We used a machine-learned model to estimate what the named method would give for every value below; these are not calculations or measurements. Some random noise has been added.

For the vacancy-centred BMg3V cluster in Ge, the ML-predicted HSE06 full dissociation energy (cost of separating the cluster into a vacancy and individual dopants, all neutral) is about 2.78 eV.
In this work, the binding energy of the added interstitial for a vacancy whose nearest neighbours include three Sn in Si (Fd-3m) after capturing the B interstitial (remark: all defects neutral) at the ML-predicted HSE06 level is about 5.2 eV.
At the ML-predicted HSE06 level, the neutral complex binding energy for SiGe, ordered as zinc blende (the real alloy is random) containing Pt occupying one Si site and Sc on the Ge sublattice as nearest neighbours is 1.9 eV.
Here the pair stabilization energy (energy saved by combining two neutral defects into a neutral complex) for one Ag atom in place of a host Ge atom and N at an interstitial site side by side in Ge is given by ML-predicted HSE06 as 0.96 eV.
Going by ML-predicted HSE06, the pair binding energy (neutral charge states, negative if unbound) for one F atom in place of a host Ge atom in the first coordination shell of Ti on a host lattice site in Ge should be 2.5 eV.
Entry for Au occupying one Si site and substitutional Zr on neighbouring sites in Si: ML-predicted HSE06 binding energy (cost of moving the two defects far apart, all species neutral) = 1.5 eV.
